Machine-learning estimates, not calculations

We ran estimated r2SCAN+rVV10 on a Mo2C(010)/Cu3Au(111) junction and found that its W_sep is 3.56 J/m2.